Approximate values from a learned model for materials that may not exist

ML-r2SCAN run on Hf-Sc-Al-Zn compound HfSc₂Al₂Zn [Fmm2] finished: compression modulus = 93 GPa